| Crystal | Symmetry | Method | Total integrated IR intensity [km/mol] |
|---|---|---|---|
| Li3SeO3 | #136 | ML-r2SCAN+rVV10 and r2SCAN | 3398 |